Machine-learning estimates, not calculations

At the ML-estimated HSE06 level, interstitial tungsten diffusion in 4H-silicon carbide (P6₃mc, no. 186) (q=+2) shows a migration barrier of 2.89 eV.